At the ML-r2SCAN+U level, palladium chromium oxide (PdCrO$_4$) in I4$_1$/amd shows an electron mass (in the ab plane) of 1.77 m_e.
At the ML-HSE level, lithium mercury chloride (Li$_2$Hg$_3$Cl$_8$) in P2$_1$/m shows a predicted least direct gap of 3.89 eV.
At the ML-r2SCAN with HSE06 band edges level, a substitutional Ti impurity at the Al site (Ti$_\text{Al}$) in aluminum gallium nitride (Al$_3$GaN$_4$) in Cm (remark: further charges may be stable) shows a transition level below conduction band (0/-1) of 0.20 eV.
At the ML-r²SCAN level, Ca$_2$Y$_2$Al$_6$Bi$_4$O$_3$ in I4/mmm shows a volume of 21.6 Å³ per atom.
At the ML-HSE level, Ca(SH)Br in C2/m shows a predicted least direct gap with spin-orbit coupling of 5.14 eV.
At the ML-r²SCAN level, neodymium cobalt germanide (NdCoGe) in P4/nmm shows an interband ε2 (0.5 eV) of 39.4.
According to ML-r²SCAN, Th10In5Mo3Pt8W in R3 has a net moment of 0.001 μB per atom.
According to ML-r2SCAN+rVV10 with HSE06 band edges, Cmcm YGe3(021) on P21/c ZrO2(11-1) (remark: this method failed a lab check) has a hole barrier of 4.11 eV.